Estimated by a model fitted to DFT

Q: What does surrogate r²SCAN+rVV10 give for a Ni(001)/rutile-structured IrO<sub>2</sub>(101) stack (remark: this method has passed no lab check, and failed one on pairs that react)?
A: The W<sub>sep</sub> is 3.47 J m-2.

Task: estimate the surrogate r²SCAN+rVV10 result for Fd-3m Ca<sub>2</sub>Ta<sub>2</sub>O<sub>7</sub>(100) covered by P-43m Cu<sub>3</sub>NbS<sub>4</sub>(100).
Answer: W<sub>sep</sub> 1.01 J m-2